Surrogate-model predictions

* monoclinic HfO2 (space group P21/c), one N atom in an interstitial position paired with substitutional Ba on the Hf site at nearest-neighbour distance: ML-estimated HSE06 binding energy at E_F = the host's own trapped hole's level 0.54 eV
* 4H-SiC (space group P63mc), Cr substituting for C next to a Na_C substitution: surrogate HSE06 binding energy in the neutral charge state 2.02 eV